Estimated by a model fitted to DFT

We ran ML-estimated HSE06 on the Al–Sr complex (Al_{Hf}–Sr_{Hf}) in polar orthorhombic hafnium oxide [Pca2₁, orthorhombic] (remark: shallow levels aren't counted) and found that its (−1/−3) CTL above the VBM is 1.87 eV.